# Predictions of a model fitted to DFT (not first-principles results)

Compound & Functional & Remark & n-type barrier height [eV] \\
\hline
MoSi$_2$ (101) deposited on YF$_3$ (010) & ML-r2SCAN+rVV10 with HSE06 band edges & this method failed a lab check & 3.97 \\
Fm-3m ZrN(100) on I4/mmm Ba2ZrS4(001) & ML-r2SCAN+rVV10 with HSE06 band edges & this method failed a lab check & -0.72 \\